## orthorhombic WCo2Pt intermetallic (space group Pnma)
ML-r²SCAN results
reflectivity at 550 nm: 60 %

## orthorhombic Sc3In5 intermetallic (space group Cmcm)
ML-r²SCAN results
reflectivity at 550 nm: 54 %

## monoclinic calcium palladium phosphide Ca6PdP (space group C2/m)
ML-r²SCAN+rVV10 results
reflectivity at 550 nm: 42 %

## cubic cobalt telluride Co13Te3 (space group Fd-3m)
ML-r²SCAN results
reflectivity at 550 nm: 58 %

## trigonal ordered Hf1.5Ti0.5NSe (space group P3m1)
ML-r²SCAN results
reflectivity at 550 nm: 50 %

## tetragonal Mg2ScAu4Al3 intermetallic (space group P-4m2)
ML-r²SCAN results
reflectivity at 550 nm: 64 %

## orthorhombic MoPd2V3 intermetallic (space group Cmmm)
ML-r²SCAN results
reflectivity at 550 nm: 61 %

## Ru2RhIn (space group Fm-3m)
ML-r²SCAN results
reflectivity at 550 nm: 68 %